Machine-learning estimates, not calculations

At the ML-r2SCAN+rVV10 level, P-3m1 CaMg2N2(10-11) on Ibam Ba2ZnSb2(010) shows a work of separation of 0.51 J/m².

At the ML-r2SCAN+rVV10 level, hexagonal titanium(10-10) with a tetragonal iron platinum (101) overlayer shows a work of separation of 4.93 J/m².

At the ML-r2SCAN+rVV10 level, delafossite PtCoO<sub>2</sub>(01-12) with a cubic scandium antimonide (100) overlayer shows a work of separation of 2.17 J/m².

At the ML-r2SCAN+rVV10 level, orthorhombic Rb<sub>2</sub>PtS<sub>2</sub>(001) with an orthorhombic molybdenum diphosphide (010) overlayer (remark: this method failed a lab check: work of separation) shows a work of separation of 0.55 J/m².

According to ML-r2SCAN+rVV10, orthorhombic dimolybdenum carbide (010) with a tetragonal TiGa<sub>3</sub>(101) overlayer has a work of separation of 4.22 J/m².

According to ML-r2SCAN+rVV10, monoclinic CuNbO<sub>3</sub>(110) with an orthorhombic Nb<sub>2</sub>B<sub>3</sub>(010) overlayer (remark: this method failed a lab check: work of separation) has a work of separation of 2.83 J/m².

At the ML-r2SCAN+rVV10 level, orthorhombic lanthanum chromite (100) with a rock-salt mercury polonide (110) overlayer (remark: this method failed a lab check: work of separation) shows a work of separation of 0.92 J/m².

According to ML-r2SCAN+rVV10, cubic magnesium aluminate (100) with a defect chalcopyrite zinc indium selenide (100) overlayer has a work of separation of 1.12 J/m².

At the ML-r2SCAN+rVV10 level, strontium(001)/SrO-terminated cubic perovskite-type strontium titanate (001) (remark: this method failed a lab check: a work of adhesion's change between two substrates) shows a work of separation of 0.54 J/m².

According to ML-r2SCAN+rVV10, tetragonal NiSi<sub>3</sub>P<sub>4</sub>(100) with a cubic Nb<sub>3</sub>Pt(100) overlayer (remark: this method failed a lab check: work of separation) has a work of separation of 3.97 J/m².

According to ML-r2SCAN+rVV10, Pm-3m TiRu(111) on P63/mmc Mg(0001) has a work of separation of 2.95 J/m².

According to ML-r2SCAN+rVV10, cubic calcium sulfide (100) with a fcc nickel(111) overlayer (remark: this method failed a lab check: work of separation) has a work of separation of 1.19 J/m².

According to ML-r2SCAN+rVV10, rhombohedral strontium cyanamide (11-20) with a trigonal lithium hexafluorozirconate (10-10) overlayer has a work of separation of 0.54 J/m².

At the ML-r2SCAN+rVV10 level, tetragonal tribarium silicate (112) with a fcc cobalt(100) overlayer (remark: this method failed a lab check: work of separation) shows a work of separation of 0.32 J/m².

According to ML-r2SCAN+rVV10, orthorhombic titanium monosilicide (001) with an orthorhombic Ru<sub>2</sub>Si(100) overlayer has a work of separation of 4.52 J/m².

At the ML-r2SCAN+rVV10 level, cubic LaRu<sub>2</sub>(100) with a L21 Co<sub>2</sub>FeAl(110) overlayer shows a work of separation of 3.52 J/m².

According to ML-r2SCAN+rVV10, orthorhombic Zr<sub>3</sub>AlN(001) with a monoclinic CuAl(001) overlayer has a work of separation of 3.23 J/m².

At the ML-r2SCAN+rVV10 level, cubic RbHgF<sub>3</sub>(110) with a tetragonal pentavanadium trisilicide (110) overlayer (remark: this method failed a lab check: work of separation) shows a work of separation of 3.23 J/m².

At the ML-r2SCAN+rVV10 level, rhombohedral NaRhO<sub>2</sub>(10-14) with a trigonal Sb<sub>2</sub>Te(0001) overlayer (remark: this method failed a lab check: work of separation) shows a work of separation of 0.7 J/m².

At the ML-r2SCAN+rVV10 level, cubic nickel monoaluminide (110) with a MAX-phase Ti<sub>2</sub>GaN(0001) overlayer shows a work of separation of 4.39 J/m².

According to ML-r2SCAN+rVV10, rhombohedral Ba<sub>3</sub>Nb<sub>2</sub>O<sub>8</sub>(0001) with a hexagonal perovskite Ba<sub>5</sub>Nb<sub>4</sub>O<sub>15</sub>(0001) overlayer has a work of separation of 1.52 J/m².

At the ML-r2SCAN+rVV10 level, P6/mmm VB2(10-11) on Cmc21 Sr2Nb2O7(010) (remark: this method failed a lab check: work of separation) shows a work of separation of 0.66 J/m².

According to ML-r2SCAN+rVV10, Al(111) on ReO3(110) (rhenium trioxide structure) (remark: this method has passed no lab check, and failed one on pairs that react) has a work of separation of 2.06 J/m².

At the ML-r2SCAN+rVV10 level, orthorhombic hafnium monosilicide (210) with a tetragonal molybdenum dioxide (100) overlayer shows a work of separation of 1.92 J/m².

At the ML-r2SCAN+rVV10 level, cubic trivanadium silicide (110) with a cubic TiIr<sub>3</sub>(110) overlayer shows a work of separation of 7.1 J/m².

At the ML-r2SCAN+rVV10 level, tantalum(110)/paratellurite-type tellurium dioxide (101) (remark: this method failed a lab check: a work of adhesion's change between two substrates) shows a work of separation of 3.65 J/m².

According to ML-r2SCAN+rVV10, zircon-type zirconium silicate (110) with a cubic rhodium silicide (100) overlayer (remark: this method failed a lab check: work of separation) has a work of separation of 0.71 J/m².

At the ML-r2SCAN+rVV10 level, P63/mmc Ti2InN(0001) on Fm-3m Al(110) shows a work of separation of 3.66 J/m².

At the ML-r2SCAN+rVV10 level, tetragonal tantalum phosphide (001) with a hexagonal niobium nitride (10-11) overlayer shows a work of separation of 4.01 J/m².

According to ML-r2SCAN+rVV10, Pm-3m FeCo(110) on R-3m PtTe(0001) has a work of separation of 1.95 J/m².

According to ML-r2SCAN+rVV10, P-421c Pd4Se(100) on I4/mcm Nb5Si3(101) has a work of separation of 4.57 J/m².

At the ML-r2SCAN+rVV10 level, cubic rubidium sulfide (110) with an orthorhombic silver copper sulfide (010) overlayer shows a work of separation of 0.55 J/m².